Machine-learning estimates, not calculations

wurtzite AlN, Ag_Al-H_i complex / ML-HSE06 (remark: shallow levels aren't counted) / ε(0/-1) above the valence band maximum: 1.52 eV
4H-SiC, Nb atom occupying a C site next to an extra, interstitial H atom / surrogate HSE06 (remark: shallow levels aren't counted) / (+2/0) level measured from the valence band maximum: 1.26 eV
diamond-cubic Ge, first-neighbour pair formed by F substituting for Ge and an interstitial Mn atom / ML-estimated HSE06 (remark: shallow levels aren't counted) / transition level above valence band (+2/+1): 0.03 eV
β-Si3N4, Ga replacing a Si atom next to Mg at a Si site / surrogate HSE06 (remark: shallow levels aren't counted) / ε(0/-1) referenced to the valence band edge: 0.67 eV